Predictions of a model fitted to DFT (not simulated directly)

- lithium zinc vanadium sulfide Li₃Zn₄VS₈ (P-4), nitrogen on the sulfur site: ML-r²SCAN with HSE06 band edges (remark: further charges may be stable) E(0/-) - E_VBM 0.6 eV
- intermetallic MgZr₅Co₆ (Immm): ML-r²SCAN ω_p 3.2 eV
- Nb₃CrAs₄O₁₆ (Pna2₁): ML-r²SCAN static dielectric constant 18
- interface between crystalline MoAlN₂ and a-ZrO₂: ML-r²SCAN (remark: a learned potential made the glass; this method failed a lab check) effective work function (EWF) 3.7 eV
- LiCaMg₂Cr₂Fe₁₂ (Pmmm): ML-r²SCAN modulus of rigidity 54 GPa
- BaGe(PO₄)₂ (C2/m), interstitial hydrogen, at the chemical potential limit most favorable to the defect: ML-r²SCAN with HSE06 band edges (remark: further charges may be stable) defect formation energy at mid-gap 1.3 eV
- Mg₂MnCo₃Si₈B₆ (P6₃/mmc): ML-r²SCAN heat of formation -0.2 eV atom⁻¹
- lutetium gallium oxide LuGa₃O₆ (C222₁): ML-r²SCAN predicted electronic band gap 3.3 eV